Estimates, from a fitted model

For each compound: ML-estimated enthalpy of formation [eV/atom]; ML-estimated Debye temperature θ_D [K]; ML-estimated bulk modulus [GPa]; ML-estimated highest Raman-active frequency [THz]
K3Sn3N5 is -0.17 330 68 21.5
Nb2As is -0.58 380 185 8.96
ScMg4 is -0.07 380 43.9 8.76
LuRb2LiF6 is -3.63 290 44.2 14.8
FeSi3 is -0.24 660 150 14.4
AgV is 0.17 310 130 7.73
Na2TiBr2I4 is -1.24 120 12.0 8.16
MoC (molybdenum monocarbide) is -0.19 760 351 17.7
Pt16Se7 is -0.13 220 154 7.13
P2Au is -0.13 280 94 14.5
TmCsTe2 is -1.57 160 29.7 4.33
Y2NiHg2Pt is -0.68 210 98 6.16
AlF2 is -3.18 360 33.3 19.8
Ti1.007S1.25O0.75 is -2.08 370 63 17.5
Si13Sr4 is -0.29 420 64 12.7
Zr2AsF11 is -3.32 270 23.7 22.6
SbF5 (antimony pentafluoride) is -2.26 230 14.2 22.3
CsMgF3 (cesium magnesium fluoride) is -3.56 320 44.4 13.8
Cs6PSe5I is -1.28 110 14.1 11.0
TePbO4 is -1.23 270 78 22.8
SbCl is -0.55 150 17.2 6.98
Ga6Mn3Cs2Br2O18 is -1.90 330 58 25.2
In2La is -0.58 220 56 4.90
AlInZnO4 [No. 74] is -2.46 540 181 21.3
Al2SeF4 [P-3m1] is -3.23 430 59 20.6
InCrMn2 is -0.04 330 92 7.41
ReTlS4 is -0.36 160 25.9 14.6
Co2.07Ag0.92Se3.2S0.8 is -0.35 240 90 10.4
Fe2O5 is -1.06 500 93 24.4
Pd2Mn is -0.35 310 142 6.57
BaSO3 [P21/m] is -2.48 290 51 31.1
RhTa2 is -0.33 270 235 7.39